formula & method & remark & Φ_m,eff [eV] \\
\hline
largely disordered Cu3Si on amorphous Al2O3 with 4.5 O/nm² between them & ML-DFT-r2SCAN & a learned potential made the glass; this method failed a lab check & 4.95 \\
a-ZrO2–largely disordered Si3Cr interface, interfacial oxygen 7 nm⁻² & ML-DFT-r2SCAN & a learned potential made the glass; this method failed a lab check & 3.88 \\
a-HfO2–crystalline W3AlN4 interface & ML-DFT-r2SCAN & a learned potential made the glass; this method failed a lab check & 4.20 \\
a-Al2O3–largely disordered Tl3Mg interface, interfacial oxygen 7 nm⁻² & ML-DFT-r2SCAN & a learned potential made the glass; this method failed a lab check & 4.87 \\
a-HfO2–largely disordered OsNb interface & ML-DFT-r2SCAN & a learned potential made the glass; this method failed a lab check & 4.06 \\
a-Al2O3–largely disordered RuZr interface, interfacial oxygen 7 nm⁻² & ML-DFT-r2SCAN & a learned potential made the glass; this method failed a lab check & 3.96 \\
a-HfSiO4–crystalline Mn interface, interfacial oxygen 4.5 nm⁻² & ML-DFT-r2SCAN & a learned potential made the glass; this method failed a lab check & 4.80 \\
a-ZrO2–Ta3Au interface, interfacial oxygen 2 nm⁻² & ML-DFT-r2SCAN & a learned potential made the glass; this method failed a lab check & 3.93 \\
a-HfO2–crystalline Sb3Ta interface & ML-DFT-r2SCAN & a learned potential made the glass; this method failed a lab check & 4.51 \\
a-HfO2–crystalline BeCr interface & ML-DFT-r2SCAN & a learned potential made the glass; this method failed a lab check & 3.91 \\
a-ZrO2–crystalline VC interface & ML-DFT-r2SCAN & a learned potential made the glass; this method failed a lab check & 4.32 \\
crystalline V3Ti on amorphous HfO2 & ML-DFT-r2SCAN & a learned potential made the glass; this method failed a lab check & 3.69 \\
Zn3Mo on amorphous SiO2 & ML-DFT-r2SCAN & a learned potential made the glass; this method failed a lab check & 3.98 \\
a-ZrO2–AlW interface & ML-DFT-r2SCAN & a learned potential made the glass; this method failed a lab check & 3.71 \\
crystalline CrNb on amorphous HfO2 & ML-DFT-r2SCAN & a learned potential made the glass; this method failed a lab check & 3.78 \\
Ti3Cd on amorphous ZrO2 & ML-DFT-r2SCAN & a learned potential made the glass; this method failed a lab check & 3.73 \\
a-Al2O3–crystalline Ru3Sc interface, interfacial oxygen 4.5 nm⁻² & ML-DFT-r2SCAN & a learned potential made the glass; this method failed a lab check & 4.35 \\
Ni3Bi on amorphous HfSiO4 & ML-DFT-r2SCAN & a learned potential made the glass; this method failed a lab check & 4.38 \\
crystalline Y3Zr on amorphous Al2O3 with 4.5 O/nm² between them & ML-DFT-r2SCAN & a learned potential made the glass; this method failed a lab check & 3.21 \\
a-HfSiO4–OsCr interface & ML-DFT-r2SCAN & a learned potential made the glass; this method failed a lab check & 4.42 \\
a-HfO2–Ta3Ca interface, interfacial oxygen 2 nm⁻² & ML-DFT-r2SCAN & a learned potential made the glass; this method failed a lab check & 3.37 \\
a-Al2O3–largely disordered LuPt interface, interfacial oxygen 7 nm⁻² & ML-DFT-r2SCAN & a learned potential made the glass; this method failed a lab check & 4.02 \\
crystalline TaNi on amorphous ZrO2 & ML-DFT-r2SCAN & a learned potential made the glass; this method failed a lab check & 3.86 \\
a-ZrO2–CoSi interface, interfacial oxygen 4.5 nm⁻² & ML-DFT-r2SCAN & a learned potential made the glass; this method failed a lab check & 4.36 \\